Estimates from a network trained on simulations for possibly hypothetical materials (not calculations).

Calculations on Fr2TlNiF6 (I4/mmm) with ML-HSE06 yield a predicted bandgap of 2.10 eV.
With ML-r2SCAN, we obtain for a-Si-Y-O (cation ratio Si:Y = 59:41) (remark: a learned potential made the glass) a static relative permittivity ε_r of 9.3.